{"compound": "WS2", "space_group": "P-62c", "system": "(11-22) facet", "method": "ML-r2SCAN+rVV10", "ionization potential (IP) [eV]": 5.37}
{"compound": "YbIn3B2", "space_group": "P6/mmm", "method": "ML-r2SCAN", "free-carrier plasma frequency [eV]": 4.03}
{"compound": "Sb2Te(0001)/K2Te(111) interface", "method": "ML-r2SCAN+rVV10 with HSE06 band edges", "remark": "this method failed a lab check", "Φ_Bn [eV]": 2.24}
{"compound": "BaLu2O4", "space_group": "Cmcm", "method": "ML-PBE0", "low-frequency dielectric constant": 19.4}
{"compound": "Na2FeSe2", "space_group": "Ibam", "system": "Na on Se's site", "method": "ML-r2SCAN with HSE06 band edges", "remark": "further charges may be stable", "(0/-) defect level above the top of the valence band [eV]": 1.79}
{"compound": "Sr2NbN3", "space_group": "Amm2", "method": "ML-r2SCAN", "estimated electronic band gap [eV]": 2.08}
{"compound": "In0.1875Al0.125Ga0.6875As0.1875P0.8125/Al0.4375Ga0.5625As0.8125P0.1875 on InP(001)", "method": "ML-HSE06 + spin-orbit coupling", "remark": "this method failed a lab check", "conduction band discontinuity ΔE_c (positive if higher in Al0.4375Ga0.5625As0.8125P0.1875) [eV]": 0.09}
{"compound": "Pt8Au7In3", "space_group": "Cmmm", "system": "(110) surface", "method": "ML-r2SCAN+rVV10", "electron work function [eV]": 5.09}